Ti host with Rh solute at T = 550 K by ML-r2SCAN -> segregation free energy at grain boundaries (ΔF_seg) -0.51 eV
Cu host with As solute at T = 850 K by ML-r2SCAN -> segregation free energy at grain boundaries (ΔF_seg) -0.58 eV
Sn in Ag at 850 K by ML-r2SCAN -> segregation free energy at grain boundaries (ΔF_seg) -0.13 eV
Al host with Y solute at T = 550 K by ML-r2SCAN -> segregation free energy at grain boundaries (ΔF_seg) -0.93 eV
Pt host with Ti solute at T = 650 K by ML-r2SCAN -> segregation free energy at grain boundaries (ΔF_seg) 0.02 eV
Mo host with C solute at T = 450 K by ML-r2SCAN -> segregation free energy at grain boundaries (ΔF_seg) -2.28 eV
Ag host with O solute at T = 400 K by ML-r2SCAN -> segregation free energy at grain boundaries (ΔF_seg) -0.42 eV
Ru host with Ba solute at T = 600 K by ML-r2SCAN -> segregation free energy at grain boundaries (ΔF_seg) -1.92 eV
Tl in Ti at 800 K by ML-r2SCAN -> segregation free energy at grain boundaries (ΔF_seg) -0.33 eV
Cu host with O solute at T = 500 K by ML-r2SCAN -> segregation free energy at grain boundaries (ΔF_seg) -0.87 eV
Al host with Ru solute at T = 650 K by ML-r2SCAN -> segregation free energy at grain boundaries (ΔF_seg) -0.48 eV
Pt host with Hg solute at T = 550 K by ML-r2SCAN -> segregation free energy at grain boundaries (ΔF_seg) -0.35 eV
Ni host with Ir solute at T = 500 K by ML-r2SCAN -> segregation free energy at grain boundaries (ΔF_seg) -0.21 eV
P in Al at 850 K by ML-r2SCAN -> segregation free energy at grain boundaries (ΔF_seg) -0.56 eV
Ru host with Ga solute at T = 600 K by ML-r2SCAN -> segregation free energy at grain boundaries (ΔF_seg) -0.53 eV
Ru host with Zn solute at T = 400 K by ML-r2SCAN -> segregation free energy at grain boundaries (ΔF_seg) -0.47 eV
Cu host with Hf solute at T = 400 K by ML-r2SCAN -> segregation free energy at grain boundaries (ΔF_seg) -0.88 eV
Ni host with Au solute at T = 900 K by ML-r2SCAN -> segregation free energy at grain boundaries (ΔF_seg) -0.59 eV
Tl in Pt at 900 K by ML-r2SCAN -> segregation free energy at grain boundaries (ΔF_seg) -0.41 eV
Ru in Co at 450 K by ML-r2SCAN -> segregation free energy at grain boundaries (ΔF_seg) -0.23 eV
Cu host with Mg solute at T = 900 K by ML-r2SCAN -> segregation free energy at grain boundaries (ΔF_seg) -0.44 eV
Ag host with Sb solute at T = 850 K by ML-r2SCAN -> segregation free energy at grain boundaries (ΔF_seg) -0.15 eV
Tl in Pt at 600 K by ML-r2SCAN -> segregation free energy at grain boundaries (ΔF_seg) -0.45 eV
Rh host with Ca solute at T = 450 K by ML-r2SCAN -> segregation free energy at grain boundaries (ΔF_seg) -1.27 eV
Zr in Ag at 650 K by ML-r2SCAN -> segregation free energy at grain boundaries (ΔF_seg) -0.14 eV
Se in Ni at 450 K by ML-r2SCAN -> segregation free energy at grain boundaries (ΔF_seg) -0.94 eV
Al host with S solute at T = 800 K by ML-r2SCAN -> segregation free energy at grain boundaries (ΔF_seg) -1.03 eV
Cu host with Y solute at T = 750 K by ML-r2SCAN -> segregation free energy at grain boundaries (ΔF_seg) -1.42 eV
Cu host with Be solute at T = 800 K by ML-r2SCAN -> segregation free energy at grain boundaries (ΔF_seg) -0.40 eV
Pd host with Hg solute at T = 750 K by ML-r2SCAN -> segregation free energy at grain boundaries (ΔF_seg) -0.22 eV
P in Ti at 900 K by ML-r2SCAN -> segregation free energy at grain boundaries (ΔF_seg) -0.65 eV
Ir host with K solute at T = 800 K by ML-r2SCAN -> segregation free energy at grain boundaries (ΔF_seg) -2.09 eV